Machine-learning estimates, not calculations

Q: What does ML-DFT-HSE06 give for potassium substituting for gallium complexed with beryllium substituting for gallium in beta-Ga2O3 (C2/m)?
A: The binding energy (positive if they attract) (Be_Ga(0) + K_Ga(+1) → Be_Ga–K_Ga(+1)) is 1.68 eV.

Q: What does estimated DFT-HSE06 give for a vacant carbon site complexed with tungsten substituting for silicon in β-SiC?
A: The binding energy (positive if they attract) (W_Si(+1) + v_C(+1) → W_Si–v_C(+2)) is 1.9 eV.

Task: estimate the ML-predicted DFT-HSE06 result for interstitial lithium complexed with gallium substituting for oxygen in α-SnO.
Answer: binding energy (positive if they attract) (Ga_O(+3) + Li_i(+1) → Ga_O–Li_i(+4)) -0.33 eV

Task: estimate the surrogate DFT-HSE06 result for interstitial fluorine complexed with copper substituting for hafnium in monoclinic HfO2.
Answer: binding energy (positive if they attract) (Fermi level at mid-gap) 0.22 eV

Task: estimate the ML-estimated DFT-HSE06 result for Ti on Zr's site next to interstitial Mn in HfZrO4 (Pc) (an ordered alloy).
Answer: binding energy (positive if they attract) (between neutral defects) 0.68 eV

Task: estimate the ML-predicted DFT-HSE06 result for phosphorus substituting for nitrogen complexed with carbon substituting for nitrogen in AlN.
Answer: binding energy (positive if they attract) (C_N(-1) + P_N(0) → C_N–P_N(-1)) 0.07 eV

Task: estimate the surrogate DFT-HSE06 result for yttrium substituting for silicon complexed with hafnium substituting for silicon in alpha-quartz SiO2.
Answer: binding energy (positive if they attract) (Hf_Si(0) + Y_Si(-1) → Hf_Si–Y_Si(-1)) -0.07 eV

Q: What does ML-estimated DFT-HSE06 give for Al on In's site next to interstitial H in bixbyite In2O3 (Ia-3)?
A: The binding energy (positive if they attract) (Fermi level at mid-gap) is 0.23 eV.

Q: What does surrogate DFT-HSE06 give for manganese substituting for magnesium complexed with carbon substituting for magnesium in MgO?
A: The binding energy (positive if they attract) (C_Mg(-1) + Mn_Mg(0) → C_Mg–Mn_Mg(-1)) is 1.78 eV.

Q: What does ML-estimated DFT-HSE06 give for Mo on Ga's site next to interstitial Na in zinc-blende GaAs (F-43m)?
A: The binding energy (positive if they attract) (Mo_Ga(0) + Na_i(+1) → Mo_Ga–Na_i(+1)) is 0.19 eV.

Task: estimate the surrogate DFT-HSE06 result for interstitial carbon complexed with hafnium substituting for lanthanum in hexagonal La2O3 (P-3m1).
Answer: binding energy (positive if they attract) (Hf_La(+1) + C_i(-2) → Hf_La–C_i(-1)) 1.14 eV

Task: estimate the ML-estimated DFT-HSE06 result for O on Se's site next to Zn on W's site in 2H-WSe2 (P63/mmc).
Answer: binding energy (positive if they attract) (O_Se(0) + Zn_W(0) → O_Se–Zn_W(0)) 0.41 eV